Estimates, from a fitted model

Working with Y2MnTe4? Remember its ML-estimated highest zone-center phonon frequency is 198 cm⁻¹.
Thanks — so LaPt3As has an ML-estimated Debye temperature θ_D of 187 K, right?